A fitted model's guesses for possibly hypothetical materials.

InZn/SiO$_{2}$
functional: ML-r2SCAN
remark: a learned potential made the glass
unrelaxed work of separation: 0.1 J/m²

1L-GaTe contacted by Bi(0001)
functional: ML-r2SCAN+rVV10 with HSE06 band edges
remark: this method failed a lab check
electron barrier: 0.4 eV

CaGdLuO$_{4}$ (Pnma, no. 62), (101) slab
functional: ML-r2SCAN+rVV10
surface energy: 1.4 J/m2

amorphous 36.3Ta$_{2}$O$_{5}$-51.9SiO$_{2}$-11.9Al$_{2}$O$_{3}$ (mol%)
functional: ML-r2SCAN
remark: a learned potential made the glass
static dielectric constant: 9

Ba2AlNbO6 (P21/c)
functional: ML-r2SCAN
mean linear thermal expansion at 300 K: 9 ppm/K

monolayer MoS2 on Rh(111)
functional: ML-r2SCAN+rVV10 with HSE06 band edges
remark: this method failed a lab check
electron barrier: 0.9 eV

Si$_{18}$H$_{20}$Sc$_{4}$O$_{8}$ (P$\bar{1}$, no. 2)
functional: ML-r2SCAN+rVV10
shear modulus: 14 GPa

Ta$_{4}$Rh (I4/m, no. 87)
functional: ML-r2SCAN
formation energy: -0.2 eV/atom